ML-r²SCAN+rVV10 shifted to the HSE06 gap gives SnAgSrNaP<sub>2</sub> in P-3m1 an onset of direct absorption at 1 per μm of 1.30 eV.
ML-r²SCAN+U shifted to the HSE06 gap gives Ba<sub>2</sub>ErFeO<sub>5</sub> (barium erbium iron oxide) in P2<sub>1</sub>/c an onset of direct absorption at 1 per μm of 4.43 eV.
ML-r²SCAN+rVV10 shifted to the HSE06 gap gives Ta2Ga2SnSeO11 in P-31m an onset of direct absorption at 1 per μm of 2.93 eV.
ML-r²SCAN+rVV10 shifted to the HSE06 gap gives Sn<sub>2</sub>Sr<sub>4</sub>TeS<sub>7</sub> in P-42<sub>1</sub>c an onset of direct absorption at 1 per μm of 2.80 eV.
ML-r²SCAN+rVV10 shifted to the HSE06 gap predicts that Ag<sub>4</sub>YLaLi<sub>2</sub>Br<sub>6</sub>Cl<sub>6</sub> in R3 has an onset of direct absorption at 1 per μm of 4.50 eV.
ML-r²SCAN+rVV10 shifted to the HSE06 gap predicts that Cs<sub>4</sub>BrH<sub>3</sub> in Cmmm has an onset of direct absorption at 1 per μm of 3.71 eV.
ML-r²SCAN+rVV10 shifted to the HSE06 gap predicts that C4H3PdBr2N2 in P21/c has an onset of direct absorption at 1 per μm of 2.60 eV.
ML-r²SCAN+rVV10 shifted to the HSE06 gap gives KAgAl2Cl8 in P-3 an onset of direct absorption at 1 per μm of 6.22 eV.
ML-r²SCAN shifted to the HSE06 gap predicts that Ba4La2Cu2O9 in P-4n2 has an onset of direct absorption at 1 per μm of 3.40 eV.
ML-r²SCAN shifted to the HSE06 gap gives KAl<sub>2</sub>O<sub>6</sub>As in C2/c an onset of direct absorption at 1 per μm of 6.07 eV.
ML-r²SCAN+rVV10 shifted to the HSE06 gap predicts that Cd<sub>2</sub>SrI<sub>6</sub> (cadmium strontium iodide) in P-62m has an onset of direct absorption at 1 per μm of 3.47 eV.
ML-r²SCAN shifted to the HSE06 gap gives Tl<sub>4</sub>Pa<sub>2</sub>KCsF<sub>16</sub> in P-1 an onset of direct absorption at 1 per μm of 4.90 eV.
ML-r²SCAN shifted to the HSE06 gap gives Sr<sub>2</sub>GePN in P-1 an onset of direct absorption at 1 per μm of 1.10 eV.
ML-r²SCAN+rVV10 shifted to the HSE06 gap predicts that B<sub>12</sub>H<sub>16</sub>BrNO<sub>3</sub> in P-1 has an onset of direct absorption at 1 per μm of 5.29 eV.
ML-r²SCAN+rVV10 shifted to the HSE06 gap gives Sr<sub>4</sub>AsPCl<sub>2</sub> in P1 an onset of direct absorption at 1 per μm of 2.23 eV.
ML-r²SCAN+rVV10 shifted to the HSE06 gap gives CsAcS<sub>2</sub> (cesium actinium sulfide) in P6<sub>3</sub>/mmc an onset of direct absorption at 1 per μm of 3.75 eV.